This document contains no calculations or measurements, only machine-learned estimates of what each named method would give. Some random noise has been added.

[ML-estimated HSE06] The complex binding energy (sum of the two neutral formation energies minus that of the neutral pair) for the Ti_i defect as a nearest neighbour of an extra Nb atom between lattice sites in rutile SnO2 is about -0.40 eV.
For the neutral complex binding energy of one Pd atom in an interstitial position with one Cr atom in place of a host Hf atom as its nearest neighbour in polar orthorhombic HfO2, ML-estimated HSE06 yields about 5.8 eV.
The entry for the V_Al defect immediately neighbouring a single B atom replacing Al in AlAs (F-43m) records the ML-estimated HSE06 pair binding strength (energy by which the neutral pair lies below its separate neutral constituents) as 0.3 eV.
For the 1NN complex of Mn occupying one Al site with interstitial vanadium in wurtzite AlN, the ML-estimated HSE06 pair binding energy (energy of the isolated neutral defects minus that of the neutral pair) is about 2.49 eV.
Q: What is the ML-estimated HSE06 neutral complex binding energy for Pt occupying one Be site adjacent to the W_Be substitutional defect in BeO? A: 2.77 eV.
For the first-neighbour pair formed by substitutional Na on the Sn site and one H atom in an interstitial position in litharge-type SnO, the ML-estimated HSE06 neutral-pair binding energy (positive when the pair is more stable than its separate neutral parts) is 1.3 eV.
Our ML-estimated HSE06 estimate of the defect-pair binding energy for a single Se atom replacing O and the V_O defect side by side in SrTiO3 (remark: all defects neutral) is 0.7 eV.
We consider interstitial F with W occupying one Al site as its nearest neighbour in LaAlO3 (R-3c), for which the ML-estimated HSE06 neutral-pair binding energy (positive when the pair is more stable than its separate neutral parts) is 2.4 eV.
The association energy (energy released on pairing, with all species neutral) obtained with ML-estimated HSE06 for a complex of an extra Fe atom between lattice sites and substitutional Cl on the O site at nearest-neighbour separation in Si2N2O (Cmc21) is -0.4 eV.
